Estimates for ideal, clean interfaces

Pm-3m RuAl(100) on F-43m ZnS(100) was studied in ML-estimated r2SCAN+rVV10 (remark: this method failed a lab check: work of separation), where its W$_{sep}$ equals 2.71 J m-2. R-3 Mo3Te4(10-11) on R-3 MgPdF6(01-12) was studied in ML-estimated r2SCAN+rVV10 (remark: this method failed a lab check: work of separation), where its W$_{sep}$ equals 0.75 J m-2. Ta(110) on GeO2(101) (rutile structure) was studied in ML-estimated r2SCAN+rVV10 (remark: this method failed a lab check: a work of adhesion's change between two substrates), where its W$_{sep}$ equals 4.96 J m-2. an AlAs (110)/CuGaSe$_{2}$ (101) stack was studied in ML-estimated r2SCAN+rVV10, where its W$_{sep}$ equals 0.72 J m-2. Within ML-estimated r2SCAN+rVV10, a CuTe (001)/Ca$_{4}$As$_{2}$O (001) stack (remark: this method failed a lab check: work of separation) is found to have a W$_{sep}$ of 0.47 J m-2. Within ML-estimated r2SCAN+rVV10, an AgInS$_{2}$ (101)/RbYS$_{2}$ (0001) stack is found to have a W$_{sep}$ of 0.31 J m-2. Within ML-estimated r2SCAN+rVV10, a TaS$_{2}$ (0001)/Cr (111) stack is found to have a W$_{sep}$ of 2.6 J m-2. Im-3m K(100) on Im-3m Li(100) was studied in ML-estimated r2SCAN+rVV10, where its W$_{sep}$ equals 0.36 J m-2. Pm-3m CoAl(110) on I4/mmm TiAl3(112) was studied in ML-estimated r2SCAN+rVV10, where its W$_{sep}$ equals 3.5 J m-2. Within ML-estimated r2SCAN+rVV10, a Pt (111)/PtGe (011) stack is found to have a W$_{sep}$ of 3.05 J m-2. Within ML-estimated r2SCAN+rVV10, the Pd$_{2}$Si (11$\bar{2}$1)–Sc (0001) interface (remark: this method has passed no lab check, and failed one on pairs that react) is found to have a W$_{sep}$ of 3.73 J m-2. Within ML-estimated r2SCAN+rVV10, Pm-3m BaSnO3(110) on R3m InGaZnO4(11-20) is found to have a W$_{sep}$ of 1.53 J m-2. a TiRe (100)/Nb$_{3}$Pt (110) stack was studied in ML-estimated r2SCAN+rVV10, where its W$_{sep}$ equals 5.55 J m-2. a NbAs (001)/cubic ZnS (110) stack was studied in ML-estimated r2SCAN+rVV10 (remark: this method failed a lab check: work of separation), where its W$_{sep}$ equals 2.06 J m-2. Within ML-estimated r2SCAN+rVV10, P4/mmm NbRu(110) on R-3m PtTe(0001) is found to have a W$_{sep}$ of 2.39 J m-2. the HfC (110)–Cu (001) interface was studied in ML-estimated r2SCAN+rVV10 (remark: this method has passed no lab check, and failed one on pairs that react), where its W$_{sep}$ equals 3.58 J m-2. a Nb (111)/Sc$_{5}$Ge$_{3}$ (10$\bar{1}$1) stack was studied in ML-estimated r2SCAN+rVV10, where its W$_{sep}$ equals 3 J m-2. a Pt$_{2}$Ge$_{3}$ (100)/CoGe$_{2}$ (110) stack was studied in ML-estimated r2SCAN+rVV10, where its W$_{sep}$ equals 2.71 J m-2. an AlAs (111)A/BaMg$_{2}$Sb$_{2}$ (0001) stack was studied in ML-estimated r2SCAN+rVV10, where its W$_{sep}$ equals 1.03 J m-2. Within ML-estimated r2SCAN+rVV10, Pm-3m HoRh(111) on P63/mmc Ti3Al(0001) is found to have a W$_{sep}$ of 3.91 J m-2. Pmc21 ScAlN2(100) [wurtzite (11-20)] on I4/m Ba2CaWO6(101) was studied in ML-estimated r2SCAN+rVV10, where its W$_{sep}$ equals 1.91 J m-2. a Ca$_{3}$Ti$_{2}$O$_{7}$ (100)/ZnO (11$\bar{2}$0) stack was studied in ML-estimated r2SCAN+rVV10, where its W$_{sep}$ equals 2.15 J m-2. a Cr (111)/cubic TaN (100) stack was studied in ML-estimated r2SCAN+rVV10, where its W$_{sep}$ equals 3.33 J m-2. Within ML-estimated r2SCAN+rVV10, a Mo$_{3}$Te$_{4}$ (01$\bar{1}$2)/PdAs$_{2}$ (110) stack is found to have a W$_{sep}$ of 0.83 J m-2. Within ML-estimated r2SCAN+rVV10, a KHgF$_{3}$ (100)/MgCl$_{2}$ (0001) stack is found to have a W$_{sep}$ of 0.23 J m-2. a Ti$_{3}$Al (10$\bar{1}$0)/Nb (110) stack was studied in ML-estimated r2SCAN+rVV10, where its W$_{sep}$ equals 4.02 J m-2. Pm-3m CsPbF3(100) on R-3m NaHF2(01-12) was studied in ML-estimated r2SCAN+rVV10, where its W$_{sep}$ equals 0.33 J m-2. a Hf$_{3}$Si$_{2}$ (100)/BeS (110) stack was studied in ML-estimated r2SCAN+rVV10 (remark: this method failed a lab check: work of separation), where its W$_{sep}$ equals 1.29 J m-2. Within ML-estimated r2SCAN+rVV10, Fd-3m ZrW2(110) on Pnma NiGe(101) is found to have a W$_{sep}$ of 4.31 J m-2. Within ML-estimated r2SCAN+rVV10, I4/mcm Ir3Si(110) on Pmmn RuB2(110) is found to have a W$_{sep}$ of 4.82 J m-2. an Ag$_{3}$Sn (100)/LaAsTe (100) stack was studied in ML-estimated r2SCAN+rVV10 (remark: this method failed a lab check: work of separation), where its W$_{sep}$ equals 0.85 J m-2. a Ti$_{8}$C$_{5}$ (01$\bar{1}$2)/AlInAs$_{2}$ (001) [zincblende (100)] stack was studied in ML-estimated r2SCAN+rVV10 (remark: this method failed a lab check: work of separation), where its W$_{sep}$ equals 1.97 J m-2.